Estimates, from a fitted model

compound | ML-estimated lattice constant a [Å]
Y0.14La1.86Ni7 intermetallic (P6_3/mmc), 5.28
Cu2Sn2Yb (I4/mmm), 4.36
Er4SnGa12 intermetallic (Im-3m), 7.7
Er0.06Gd1.94Al3.05Ge3 (erbium gadolinium aluminum germanide) (R-3c), 5.56
Ca3Fe2Si3Te12 (Ia-3d), 11.7
Mn0.8Fe0.2O (manganese iron oxide) (R-3m), 4.02
NH4As4O6Cl (P6/mmm), 6.8
LuTi6Sn6 intermetallic (P6/mmm), 6.20
Fe0.33V0.9Nb0.1Se2 (iron vanadium niobium selenide) (P-3m1), 5.49
TiC0.71N0.29 (Fm-3m), 4.02
Eu3Ge2S2 (R-3m), 5.23
LuMn6AlGe5 (lutetium manganese aluminum germanide) (P6/mmm), 5.04
Mg2BFeO6 (Pm-3m), 4.94
CsAg5S3 (cesium silver sulfide) (P4/nbm), 12.3
Na3FeI6 (R-3), 10.2
Zn2CuSn intermetallic (Fm-3m), 6.6